As4Sn3    ML-estimated enthalpy of formation from the elements    -0.08 eV per atom
scandium sesquiselenide (Sc2Se3)    ML-estimated enthalpy of formation from the elements    -1.91 eV per atom
Li4MgCdSe4    ML-estimated enthalpy of formation from the elements    -1.28 eV per atom
Rb2H2SeO5 [P21]    ML-estimated enthalpy of formation from the elements    -1.49 eV per atom